This document contains no calculations or measurements, only machine-learned estimates of what each named method would give. Some random noise has been added.

Using ML-predicted hybrid DFT (HSE06), we find that the interstitial binding energy (relative to the existing neutral cluster and a distant neutral interstitial, positive if bound) for an interstitial Li atom added to the TeV complex in Si (elemental silicon) is about 1.7 eV.
Going by ML-predicted DFT (r2SCAN), the dopant segregation energy (positive if the dopant prefers the semiconductor interior to every interface site) for a single Ag interstitial in the interfacial region of a-Hf0.6Mg0.4O1.6/Si (001) (remark: an idealized interface; a learned potential made the glass) should be about -1.4 eV.
This section concerns the Ni (111)/Ta-ended TaN (0001) (tungsten carbide type) stack with 12.0 C atoms per square nanometre between the layers (remark: not checked against measurements), whose relaxed work of separation in ML-predicted DFT (r2SCAN) is 5.4 J/m2.
The predicted complex binding energy (neutral defects, energy cost of separating the pair) for the complex formed by a hydrogen interstitial and silver substituting for tungsten in 2H-tungsten diselenide, using ML-predicted hybrid DFT (HSE06), is about 1.51 eV.
ML-predicted hybrid DFT (HSE06) binding energy of the complex for neutral defects (positive = bound) for a Se-for-O substitution adjacent to a Sr-for-Hf substitution in monoclinic HfO2 (P2_1/c): about 1.9 eV.
ML-predicted r2SCAN+rVV10 relaxed adhesion energy (work per area to split the interface, minimized over which surface keeps the impurity) for MnP-structured NiSi (111) covered first with 0.86 ML of P and then with Bi (0001) (remark: this method has passed no lab check, and failed one on pairs that react): 0.82 J/m2.
The ML-predicted DFT (r2SCAN) value of the relaxed work of adhesion for AgMg (110) bonded to Mg-ended aluminium diboride-structured MgB2 (0001) with 12.3 atoms of Zr per square nanometre in between (remark: not checked against measurements) is about 2.6 J/m2.
In the ML-predicted hybrid DFT (HSE06) description of Ca on Ge's site next to Mg on Ge's site in zinc-blende SiGe (F-43m, an ordered alloy), the Eb (energy cost of separating the pair) for neutral pair from neutral constituents is 1.46 eV.
The ML-predicted hybrid DFT (HSE06) value of the association energy for neutral defects (energy cost of separating the pair) for a bismuth–silver defect pair (Bi_Si–Ag_Ge) in zinc-blende GeSi (atomically ordered alloy) is 1.16 eV.
Question: For one C atom in place of a host Si atom at the Si (111) face beneath a layer of Gd5Si3 (relaxed from COD 1533596) (remark: an idealized interface), what is the dopant segregation energy (positive if the dopant prefers the semiconductor interior to every interface site) in ML-predicted DFT (r2SCAN)? Answer: about -0.65 eV.
Result for an interstitial scandium atom next to barium substituting for silicon in zinc-blende GeSi (an ordered alloy), ML-predicted hybrid DFT (HSE06) level, binding energy Eb (neutral pair from neutral constituents, isolated defects minus complex): 2.5 eV.
At the ML-predicted r2SCAN+rVV10 level, the work of separation (relaxed separated slabs minus the joined interface, per unit area, with the impurity on its preferred side) for TiN (001) on β-YF3-structured YF3 (010) with 0.46 ML of H trapped beneath the film (remark: this method failed a lab check: a work of adhesion's change between two substrates) is 0.5 J/m2.
According to ML-predicted DFT (r2SCAN), the dopant segregation energy (best interface site relative to the semiconductor interior, negative if the interface is preferred) for the Sc_i defect located at the Si (111)/Zr (hcp) boundary (remark: an idealized interface) equals about -2.4 eV.
Note on interstitial Zr sitting between the TiSi2 film and the Ge (001) surface (remark: an idealized interface): segregation energy (negative when the best interface site is more stable than a site inside the semiconductor) with ML-predicted DFT (r2SCAN) is about -3.5 eV.
What does ML-predicted DFT (r2SCAN) give for the relaxed separation work of a layer of Sn (100) on a substrate of lithium niobate-structured LiNbO3 (11-20) with an amount of C equivalent to 1/2 ML sandwiched between them (remark: not checked against measurements)? 0.3 J/m2.
For a substitutional S atom at the buried interface of a-Ho2Si2O7-covered Si (001) (remark: an idealized interface; a learned potential made the glass), we find the ML-predicted DFT (r2SCAN) segregation energy (best interface site versus semiconductor bulk, negative values favour pile-up) to be -1.6 eV.
At the ML-predicted r2SCAN+rVV10 level, the work of separation for a layer of Ag (111) on a substrate of Al2O3 (0001) (corundum type) with F at 2.2 atoms per nm² sandwiched between them (remark: this method failed a lab check: a work of adhesion's change between two substrates) is 1.1 J/m2.
